Predictions of a model fitted to DFT for real and hypothetical materials

compound, functional, remark, work of separation [J m-2]
"film of NbIr3(100) [Pm-3m] on W5Si3(101) [I4/mcm], lattice match 2", ML-r2SCAN+rVV10, this method failed a lab check, 5.6